| compound | symmetry | functional | Abbe number |
|---|---|---|---|
| Ca2Cl6Mn | Pnnm | ML-r2SCAN+rVV10 shifted to the HSE06 gap | 46.1 |
| K2NaAlH6 | R-3m | ML-r2SCAN shifted to the HSE06 gap | 25.6 |
| Al2CsF15Ti2 | C2 | ML-r2SCAN shifted to the HSE06 gap | 52.7 |
| Cs4O12Zr5 | P63/mmc | ML-r2SCAN+rVV10 shifted to the HSE06 gap | 39.0 |
| F15Hf3Y | C2/c | ML-r2SCAN shifted to the HSE06 gap | 91 |
| Cl2F2RaZn | Cmc21 | ML-r2SCAN shifted to the HSE06 gap | 54.3 |
| Li4O3Zn | Cc | ML-r2SCAN shifted to the HSE06 gap | 38.3 |
| Br4CoNa2 | Cmmm | ML-r2SCAN+U+rVV10 shifted to the HSE06 gap | 29.3 |
| C6H7CdBr2NO | P-1 | ML-r2SCAN+rVV10 shifted to the HSE06 gap | 20.9 |
| Cs2H2SeTe | Pm | ML-r2SCAN+rVV10 shifted to the HSE06 gap | 15.5 |
| F7GaPb | Imma | ML-r2SCAN shifted to the HSE06 gap | 40.2 |
| Li3NpO6Sr2 | C2/m | ML-r2SCAN shifted to the HSE06 gap | 36.3 |